These calculated values have been blurred a little, so none is exact

At the approximate HSE06 level, the Zn_Al-Zr_Al complex in wurtzite AlN [P63mc] shows a binding energy (positive if they attract) (Zn_Al(-1) + Zr_Al(+1) → Zn_Al–Zr_Al(0)) of 0.58 eV.

At the approximate HSE06 level, the In_Hf-N_O complex in monoclinic HfO2 [P21/c] shows a reaction energy gain for In_Hf(-1) + N_O(+2) → In_Hf–N_O(+1) of 0.86 eV.

According to approximate HSE06, the 1NN complex of Mg on the Si sublattice with Cl on the C sublattice in 4H-SiC has an energy gain upon Cl_C(+2) + Mg_Si(-2) → Cl_C–Mg_Si(0) of 3.05 eV.

According to approximate HSE06, C at a P site paired with Zn at an In site in zinc-blende InP (remark: C_P–Zn_In(+2) can rearrange into a lower defect; the host may rearrange around C_P–Zn_In(+2)) has a binding energy (positive if they attract) (C_P(-1) + Zn_In(-1) + 4 h⁺ → C_P–Zn_In(+2)) of 0.46 eV.

At the approximate HSE06 level, Ga on Mg's site next to Ga on Mg's site in MgO [Fm-3m] shows a reaction energy gain for Ga_Mg(-1) + Ga_Mg(-1) → Ga_Mg–Ga_Mg(-2) of -0.21 eV.

At the approximate HSE06 level, a complex of Mg substituting for Al and Si substituting for Al at nearest-neighbour separation in α-Al2O3 [R-3c] shows a binding energy associated with Mg_Al(-1) + Si_Al(-1) → Mg_Al–Si_Al(-2) of -0.09 eV.

At the approximate HSE06 level, the Sc_Hf substitutional defect paired with N on the O sublattice at nearest-neighbour distance in Hf0.5Zr0.5O2 in hafnia's polar orthorhombic form, with Hf and Zr in alternate (001) planes shows a binding energy in the neutral charge state of 1.42 eV.

At the approximate HSE06 level, the B_Ga-N_i pair in wurtzite GaN shows a complex binding energy with E_F at the conduction band's bottom of 1.59 eV.

At the approximate HSE06 level, O on the N sublattice with one Ge atom in place of a host Si atom as its nearest neighbour in β-Si3N4 [P63/m] shows a pair binding energy at total charge +1 of -0.04 eV.

According to approximate HSE06, a C atom occupying an O site next to Zr on the In site in bixbyite In2O3 (remark: C_O–Zr_In(+7) may not be converged; C_O(+6) may not be converged) has a fixed-charge binding energy (q = +7) of -2.84 eV.

At the approximate HSE06 level, the nearest-neighbour pair of one Cu atom in place of a host Zn atom and the Si-on-Zn substitution in wurtzite ZnO [P63mc] shows a binding energy (positive if they attract) (between neutral defects) of 1.1 eV.

According to approximate HSE06, S on O's site next to Sn on Si's site in α-quartz SiO2 has a binding energy (positive if they attract) (S_O(0) + Sn_Si(0) → S_O–Sn_Si(0)) of 0.7 eV.

According to approximate HSE06, a nearest-neighbor pair of the As vacancy and the Al vacancy in zinc-blende AlAs [F-43m] (remark: v_Al(+1) can rearrange into a lower defect; v_Al can rearrange into a lower defect) has a binding energy when E_F lies at the valence band's top of 1.81 eV.

According to approximate HSE06, substitutional N on the O sublattice next to a vacancy on the O site in rhombohedral LaAlO3 has an energy gain upon N_O(-1) + v_O(+1) → N_O–v_O(0) of 0.61 eV.

At the approximate HSE06 level, the Hf_La-Si_La pair in hexagonal La2O3 (remark: the host may rearrange around Hf_La–Si_La(+5)) shows a binding energy (positive if they attract) (Hf_La(+1) + Si_La(+1) + 3 h⁺ → Hf_La–Si_La(+5)) of 0.59 eV.

According to approximate HSE06, the Li_Zn-N_O pair in InGaZnO4 [P2/m] (an ordered alloy) has a binding energy for Li_Zn(-1) + N_O(-1) → Li_Zn–N_O(-2) of -0.54 eV.

At the approximate HSE06 level, Ta on Zr's site next to interstitial O in monoclinic ZrO2 shows a E_B (neutral) of 1.9 eV.

According to approximate HSE06, the nearest-neighbour configuration of substitutional Y on the Hf site and the P-on-Si substitution in hafnon (HfSiO4) (remark: some electrons of P_Si–Y_Hf(-4) may be the host's own; P_Si–Y_Hf(-4) may not be converged; some electrons of P_Si(-3) may be the host's own) has a binding energy (positive if they attract) (P_Si(-3) + Y_Hf(-1) → P_Si–Y_Hf(-4)) of -0.2 eV.

According to approximate HSE06, the first-neighbour pair formed by S at a site normally held by O and an interstitial Li atom in β-Ga2O3 [C2/m] has a pair binding energy (S_O(0) + Li_i(+1) → S_O–Li_i(+1)) of -0.18 eV.

At the approximate HSE06 level, In on Si's site next to Pt on Si's site in diamond cubic Si [Fd-3m] shows a binding energy (positive if they attract) (between neutral defects) of 1.52 eV.

According to approximate HSE06, Sb on Ge's site next to interstitial F in alpha-Ge has a neutral binding energy of 1.21 eV.

According to approximate HSE06, a single Al atom replacing C adjacent to a single C interstitial in diamond has a binding energy of the pair in charge state -2 of 1.77 eV.

According to approximate HSE06, a complex of As in place of one Ge atom and a Sb_Ge substitution in rutile GeO2 has a binding energy, neutral complex from neutral partners of 0.9 eV.

According to approximate HSE06, nitrogen on the oxygen site next to a hydrogen atom at an interstitial site in anatase TiO2 [I41/amd] (remark: N_O–H_i(+6) may not be converged) has a binding energy for N_O(+5) + H_i(+1) → N_O–H_i(+6) of 0.04 eV.

According to approximate HSE06, Hf on the Y sublattice as a nearest neighbour of a vacant O site in cubic Y2O3 has a charge-neutral pair binding energy of 0.1 eV.

According to approximate HSE06, a vacancy left by a missing Cu atom immediately neighbouring a single O vacancy in cuprite Cu2O (remark: the host may rearrange around v_Cu(0)) has a binding energy associated with v_Cu(0) + v_O(0) → v_Cu–v_O(0) of -0.19 eV.